Neural-network predictions for real and hypothetical materials (not first-principles results):

Within ML-r²SCAN and HSE06, GaNbWO6 (gallium niobium tungsten oxide) (P42nm) is found to have an ion-clamped dielectric constant of 6.05.
silver indium selenide (I-42d) was studied in ML-r²SCAN and r²SCAN+rVV10, where its ion-clamped dielectric constant equals 8.4.
Within ML-r2SCAN, Ga2HfTaN5 (gallium hafnium tantalum nitride) (Pc) is found to have an ε_elec from r2SCAN of 7.29.
Within ML-HSE06, Sr6MgMn4Ag2O16 (P2/m) is found to have an ion-clamped dielectric constant of 4.96.
fischesserite Ag3AuSe2 was studied in ML-r2SCAN, where its ε_elec from r2SCAN equals 13.1.
Within ML-HSE06, zinc silicon phosphide (P-4m2) is found to have an ion-clamped dielectric constant of 8.9.
Si5F12 (P21/c) was studied in ML-r²SCAN and r²SCAN+rVV10, where its ion-clamped dielectric constant equals 2.27.
MgHfGe3S9 (R-3) was studied in ML-r2SCAN, where its ε_elec from r2SCAN equals 5.90.
Within ML-r2SCAN, TlAlS3 (Cc) is found to have an ε_elec from r2SCAN of 5.67.
Within ML-HSE06, NaScAs2S6 (Pnma) is found to have an ion-clamped dielectric constant of 5.27.
Y2(CN2)NBr (Cmmm) was studied in ML-r2SCAN, where its ε_elec from r2SCAN equals 4.71.
Within ML-HSE06, cadmium thiogallate (I-4) is found to have an ion-clamped dielectric constant of 5.13.
Within ML-HSE06, La2MgZr2RuO10 (R-3) is found to have an ion-clamped dielectric constant of 4.57.
Hg2Mo2O7 (P2/c) was studied in ML-HSE06, where its ion-clamped dielectric constant equals 4.87.
Within ML-HSE06, on the structure from r²SCAN+U+rVV10, Al2Ge2O7 (P2/m) is found to have an ion-clamped dielectric constant of 3.02.
Within ML-r2SCAN, AgCu9Be5Si5Te20 (I-4) is found to have an ε_elec from r2SCAN of 10.7.